Estimated by a model fitted to DFT

At the estimated r²SCAN+rVV10 level, a film of cubic TaN (100) on BaHI (001) (remark: this method failed a lab check: work of separation) shows a work of separation per unit area of 0.4 J m-2.

According to estimated r²SCAN+rVV10, Bi(0001) on TiB(101) (FeB structure) (remark: this method has passed no lab check, and failed one on pairs that react) has an interface separation energy of 1.5 J m-2.

According to estimated r²SCAN+rVV10, Pnma Pd3B(010) on Fm-3m KH(110) (remark: this method failed a lab check: work of separation) has a work of separation per unit area of 1.5 J m-2.

At the estimated r²SCAN+rVV10 level, a film of YGe (001) on Al (111) shows a work of separation per unit area of 1.7 J m-2.